About these data: all values are estimated by a machine-learned model of the named method and are neither calculated nor measured. Some random noise has been added.

What does estimated HSE06 give for the binding energy (drop in energy from two distant neutral defects to one neutral pair) of an interstitial Ag atom and an interstitial Zn atom on neighbouring sites in SiGe? about 0.9 eV.
When substitutional Ta on the Si site directly beside Zn at an interstitial site in SiGe, ordered as zinc blende (the real alloy is random) is treated with estimated HSE06, the pairing energy (isolated neutral defects minus neutral pair, positive if bound) is 3.0 eV.
For the SV cluster in Ge with an extra W atom between lattice sites attached, the estimated HSE06 sequential binding energy (energy with which the preformed neutral cluster holds one further neutral interstitial) is about 3.0 eV.
For the dopant-decorated vacancy C3V in Si (Fd-3m), the estimated HSE06 vacancy-dopant cluster binding energy (amount by which the neutral cluster lies below all its isolated neutral parts) is about 1.2 eV.
What does estimated HSE06 give for the total complex binding energy (summed formation energies of the neutral constituents minus that of the neutral cluster) of a dopant-vacancy complex of composition Ga2Sn2V in Ge? 2.61 eV.
At the estimated HSE06 level, the pair binding strength (energy by which the neutral pair lies below its separate neutral constituents) for a complex of the Mo-on-Si substitution and interstitial C at nearest-neighbour separation in silicon is about 2.1 eV.
In estimated HSE06, the capture energy (drop in energy on adding one neutral interstitial to the neutral cluster) associated with a single Mo interstitial added to a vacancy whose nearest neighbours include one N in silicon is about 3.06 eV.
The pairwise binding energy for a defect pair in SiGe (F-43m) with the Br_Si substitutional defect next to W substituting for Si (remark: all defects neutral), according to estimated HSE06, is about 1.9 eV.
For a system consisting of one Na atom in an interstitial position and the Ta-on-Si substitution in adjacent positions in the silicon lattice, the estimated HSE06 neutral binding energy (referenced to the two isolated neutral defects, positive if pairing is favoured) is about 1.7 eV.
Note on the first-neighbour pair formed by an interstitial Hf atom and a substitutional Br atom in silicon: pair binding strength (energy by which the neutral pair lies below its separate neutral constituents) with estimated HSE06 is about 2.35 eV.
For the association energy (energy released on pairing, with all species neutral) for Ge (Fd-3m) with the Mn-on-Ge substitution sitting right next to one Co atom in an interstitial position, the estimated HSE06 value is 1.3 eV.
The binding energy (neutral pair relative to its separate neutral parts, positive if bound) for the Pd_Si substitutional defect in the first coordination shell of one Co atom in an interstitial position in Si (Fd-3m), according to estimated HSE06, is 2.04 eV.
Question: For the nearest-neighbour configuration of an interstitial Na atom and the Zr_Ge substitutional defect in Ge (Fd-3m), what is the neutral complex binding energy in estimated HSE06? Answer: 0.6 eV.
We report the estimated HSE06 neutral-pair binding energy (positive when the pair is more stable than its separate neutral parts) for a substitutional Co atom and Bi on a host lattice site side by side in Ge as 1.47 eV.
Here the incremental binding energy (separate cluster and interstitial minus the combined complex, all neutral) for a monovacancy with four C substituted in its first shell in silicon with the Ru_i defect attached is given by estimated HSE06 as about 1.6 eV.
As for SiGe with interstitial Pd sitting right next to one Zn atom in place of a host Si atom, the pair dissociation energy (energy needed to split the neutral pair into isolated neutral defects) with estimated HSE06 comes out at 2.0 eV.
Modelling a single S3AlV defect in silicon with estimated HSE06, one finds that the vacancy-dopant cluster binding energy (amount by which the neutral cluster lies below all its isolated neutral parts) is about 8.83 eV.
The binding energy (cost of moving the two defects far apart, all species neutral) that estimated HSE06 assigns to Si (Fd-3m) with Br at a site normally held by Si sitting right next to La substituting for Si is 3.4 eV.
